Values estimated by a neural network for possibly hypothetical materials.

formula & space group & system & method & remark & result \\
\hline
amorphous Se$_{39}$Sb$_{36}$Te$_{20}$Ge$_5$ & - & - & ML-r2SCAN with HSE06's shift & a learned potential made the glass; this method failed a lab check & estimated E$_{Tauc}$ 1.06 eV \\
Ba$_3$MgPt$_6$S$_{13}$ & No. 22 & - & ML-r²SCAN & without LO-TO splitting & highest Γ-point phonon frequency 413 1/cm \\
Y$_2$Te$_3$ (diyttrium tritelluride) & No. 2 & vacancy on the Y sublattice, under the most favorable growth conditions for the defect & ML-r2SCAN with HSE06 band edges & further charges may be stable & formation energy for E$_F$ in the middle of the band gap 1.45 eV \\
Mg(SeO$_3$)Cl & No. 19 & - & ML-r²SCAN & - & static dielectric constant κ 6.11 \\
La$_4$CrIn$_2$SbTe$_3$ & No. 57 & - & ML-r2SCAN+rVV10 & - & estimated energy gap 0.00 eV \\
C$_4$HCl$_5$ & No. 14 & - & ML-r2SCAN+D4 & - & static dielectric constant κ 3.84 \\
interface of In$_{0.75}$Ga$_{0.25}$As$_{0.625}$P$_{0.375}$ with In$_{0.5625}$Al$_{0.3125}$Ga$_{0.125}$P on InP(001) & - & - & ML-HSE06 + SOC & this method failed a lab check & VBM of the first layer relative to the second layer 0.32 eV \\
Sr$_2$SbH & No. 166 & - & ML-HSE06 & - & estimated energy gap 1.61 eV \\
rock-salt titanium(II) oxide & - & (100) surface & ML-r²SCAN & - & adsorption energy E$_{ads}$ of H at the r2SCAN level -0.30 eV \\
amorphous Y$_{0.56}$Si$_{0.44}$O$_{1.38}$N$_{0.23}$ & - & - & ML-r2SCAN with HSE06's shift & a learned potential made the glass; this method failed a lab check & estimated E$_{Tauc}$ 4.98 eV \\
amorphous HfO$_2$-Sc$_2$O$_3$ (molar ratio 87.6:12.4) & - & - & ML-r2SCAN+rVV10 & a learned potential made the glass & formation energy per atom -3.75 eV/atom \\
SrZn$_2$(VO$_4$)$_2$ & No. 148 & neutral vacancy on the O sublattice, oxygen chemical potential at its upper limit & ML-r²SCAN & - & formation energy E$_f$ 4.69 eV \\